1. SnMnRb₂Br₆ (No. 148): ML-r²SCAN+rVV10 conduction-band effective mass 0.65 m0
2. RbYTe₂O₆(101) slab (No. 62): ML-r²SCAN+U+rVV10 VBM depth below vacuum 5.25 eV
3. In0.0625Ga0.9375As0.5Sb0.5/In0.1875Ga0.8125As0.875Sb0.125 on AlAs(001): ML-HSE06+SOC (remark: this method failed a lab check) CBO (second layer − the first layer) -0.34 eV
4. LaGaP₂O₈ (No. 147), at 300 kelvin: ML-r²SCAN monoisotopic lattice thermal conductivity 2.18 W m-1 K-1
5. Sb (No. 166), single copper impurity atom: ML-r²SCAN+rVV10 heat of solution ΔH_sol from the pure element 1.14 eV
6. Ta₂Y₂C₃(201) slab (No. 12): ML-r²SCAN E_surf 2.03 J/m²
7. Mn₄Sr₇O₁₃ (No. 14): ML-r²SCAN+U and HSE06 static k value 14.2
8. ZnCuO₂ (No. 194), native O interstitial: ML-HSE06 (remark: further charges may be stable) acceptor ionization energy (-1/0) 1.31 eV
9. zinc calcium aluminum oxynitride glass (Zn₀.₄₈Ca₀.₄₂Al₀.₁O₀.₇₂₅N₀.₂₁₇): ML-r²SCAN (remark: a learned potential made the glass) static relative permittivity ε_r 13.7
10. Ta3Cu (Pm-3n): ML-PBEsol room-temperature resistivity 79 μΩ cm
11. ScSbN(001) slab (No. 99): ML-r²SCAN+rVV10 vacuum work function 5.09 eV
12. Ti₃Zr₄Nd₂N₄ (No. 8): ML-r²SCAN ω_p 2.48 eV